ML-r2SCAN+rVV10 predicts that the (0001) surface of La2YO3 (P-3m1) has a work function Φ of 3.3 eV.

ML-DFT-r2SCAN gives the (110) face of Rh2ZrGa (Fm-3m) a work function Φ of 4.1 eV.

ML-r2SCAN+rVV10 predicts that the (010) face of Hf2Sc2SnPS3 (Cmcm) has a work function Φ of 4.3 eV.

ML-r2SCAN+rVV10 predicts that the (100) face of Y9InNi4Se20 (I-43d) has a work function Φ of 4.9 eV.